Machine-learning estimates for possibly hypothetical materials (not first-principles results).

## NaCuHfSe2S [Cmcm]
ML-HSE06 results
static dielectric constant κ: 37.0

## C4H14O6P2Sn [P21/c]
ML-r2SCAN results
static dielectric constant κ: 4.50

## Ga2IrO5 [I4/m]
ML-r2SCAN and PBEsol+U results
static dielectric constant κ: 18.5

## tungsten molybdenum telluride (W2MoTe6) [P3m1]
ML-r2SCAN results
static dielectric constant κ: 15.1

## LiAsO3 [R-3]
ML-r2SCAN results
static dielectric constant κ: 9.5

## CdZn5Si6As12 [I-4]
ML-r2SCANh results
static dielectric constant κ: 12.0

## Hg6Ge2O7 [C2/m]
ML-r2SCAN results
static dielectric constant κ: 11.9

## barium yttrium titanium oxide (Ba3YTi2O8) [P-1]
ML-r2SCAN+U and HSE06 results
static dielectric constant κ: 24.0